Task: estimate the ML-DFT-r2SCAN result for amorphous Fe75P10B8Si7 (remark: a learned potential made the glass; the modulus is about 15% above a fully relaxed glass's).
Answer: Young's modulus E 156 GPa

Q: What does ML-DFT-r2SCAN give for a (11-20)-oriented surface of MgAg3Ga3 in R-3m?
A: The E_vac − EF is 4.27 eV.